Machine-learning estimates for possibly hypothetical materials

compound & symmetry & theory & hydrostatic bulk modulus [GPa] \\
\hline
SeP$_2$ & #96 & ML-DFT-r2SCAN & 25 \\
magnesium silicofluoride (MgSiF$_6$) & #163 & ML-DFT-r2SCAN & 48 \\
Ti$_5$NbZn$_4$ & #123 & ML-DFT-r2SCAN & 121 \\
Rb$_2$Ag$_2$HfTe$_4$ & #21 & ML-r2SCAN+rVV10 & 21 \\
ScHfB$_3$ & #63 & ML-DFT-r2SCAN & 205 \\
Ni$_2$Pd$_3$Ag & #123 & ML-DFT-r2SCAN & 165 \\
CaLaPd2In4 & P21 & ML-DFT-r2SCAN & 68 \\
K2GeAs2S6 & P-3 & ML-r2SCAN+rVV10 & 25 \\
Y8CTe4S3 & R-3m & ML-DFT-r2SCAN & 79 \\
Ta$_6$VCr$_4$GeSe$_{14}$ & #1 & ML-DFT-r2SCAN & 68 \\
Ca$_2$InVO$_6$ & #14 & ML-r2SCAN+U & 167 \\
La$_2$Pr$_2$Te$_3$Se$_3$ & #150 & ML-r2SCAN+rVV10 & 56 \\
Mg$_3$Hf$_2$ZrN$_6$ & #62 & ML-DFT-r2SCAN & 193 \\
LaAlGa$_3$Ag$_4$ & #38 & ML-DFT-r2SCAN & 84 \\
Sr$_2$Ca$_2$HfScAu$_8$ & #160 & ML-DFT-r2SCAN & 72 \\
copper cadmium germanium sulfide (Cu$_2$CdGeS$_4$) & #7 & ML-DFT-r2SCAN & 74 \\
Ti$_4$Al$_6$Cu$_4$SbIr$_3$ & #139 & ML-DFT-r2SCAN & 159 \\
Ti$_6$Al$_2$Si & #164 & ML-DFT-r2SCAN & 121 \\
HfZr$_3$Co$_6$Cu$_8$Ir$_2$ & #11 & ML-DFT-r2SCAN & 177 \\
Ti$_3$FeCo$_4$Se$_{12}$ & #12 & ML-DFT-r2SCAN & 53 \\
CaLaCuGe$_3$ & #69 & ML-DFT-r2SCAN & 72 \\
Zr$_3$Pd$_5$ & #138 & ML-DFT-r2SCAN & 161 \\
LaCrSi$_2$ & #63 & ML-DFT-r2SCAN & 86 \\
Mg$_4$TiAu$_5$ & #123 & ML-DFT-r2SCAN & 100 \\